Estimated by a model fitted to DFT

| formula | method | remark | result |
|---|---|---|---|
| Ibam SiSe2(010) on Pm-3m SrZrO3(110) | surrogate r²SCAN+rVV10 | - | work of separation per unit area 0.36 J m-2 |
| orthorhombic Al₄CO₄(010)/rhombohedral CuGaO₂(011̄2) | surrogate r²SCAN+rVV10 | - | work of separation per unit area 1.03 J m-2 |
| Cr(110) on TaB(101) (CrB type) | surrogate r²SCAN+rVV10 | this method has passed no lab check, and failed one on pairs that react | interface separation energy 3.9 J m-2 |
| orthorhombic Pt₃Ge₂(101)/monoclinic LuNbO₄(010) | surrogate r²SCAN+rVV10 | this method failed a lab check: work of separation | work of separation per unit area 0.47 J m-2 |
| tetragonal Ag₂BaGeS₄(001)/orthorhombic BeSiN₂(010) | surrogate r²SCAN+rVV10 | - | work of separation per unit area 1.08 J m-2 |
| half-Heusler YPtSb(110)/trigonal CaIr₂P₂(101̄0) | surrogate r²SCAN+rVV10 | - | work of separation per unit area 1.89 J m-2 |
| P63/mmc Ti3Al(0001) on Fd-3m NdPt2(111) | surrogate r²SCAN+rVV10 | - | work of separation per unit area 3.81 J m-2 |
| cubic ScAl₃(111)/hexagonal Pt₂B(101̄0) | surrogate r²SCAN+rVV10 | - | work of separation per unit area 3.6 J m-2 |
| Sr(001) on RuO2(100) (rutile structure) | surrogate r²SCAN+rVV10 | this method has passed no lab check, and failed one on pairs that react | interface separation energy 3.85 J m-2 |
| I4/mmm NbPd3(101) on P-421c Pd4S(110) | surrogate r²SCAN+rVV10 | - | work of separation per unit area 4.92 J m-2 |
| Pm-3m ScAl3(111) on Pn-3m Cu2O(111) | surrogate r²SCAN+rVV10 | this method failed a lab check: work of separation | work of separation per unit area 3.76 J m-2 |
| Fm-3m NdTe(100) on Cmcm Nb2B3(111) | surrogate r²SCAN+rVV10 | - | work of separation per unit area 1.92 J m-2 |
| cubic Laves phase YPt₂(111)/tetragonal NbRu(110) | surrogate r²SCAN+rVV10 | - | work of separation per unit area 4.16 J m-2 |
| Pm-3m YZn(110) on I4/mmm NbPd3(112) | surrogate r²SCAN+rVV10 | - | work of separation per unit area 3.33 J m-2 |
| Cmcm NiB(111) on P-31m CdAs2O6(10-11) | surrogate r²SCAN+rVV10 | this method failed a lab check: work of separation | work of separation per unit area 1.29 J m-2 |
| cubic CsF(110)/cubic CdS(110) | surrogate r²SCAN+rVV10 | - | work of separation per unit area 0.76 J m-2 |